Machine-learning estimates, not calculations

formula	symmetry	case	method	complex binding energy with E_F at mid-gap [eV]
HfO2	Pca21	substitutional Ag on the Hf site with Br substituting for O as its nearest neighbour	ML-predicted HSE06	1.63